# Values estimated by a neural network for materials that may not exist

[an ML model of a dielectric-dependent hybrid + SOC] β-Ga2O3/β-Al1.25In0.5Ga0.25O3 heterojunction, strained to β-Al0.25In0.25Ga1.5O3 (−201) (remark: this method failed a lab check): valence band offset ΔEv (positive if lower in β-Al1.25In0.5Ga0.25O3) = -0.03 eV
[ML-DFT (r2SCAN)] VIr3 contact to GaN(0001): specific interface energy γi = 1.91 J/m²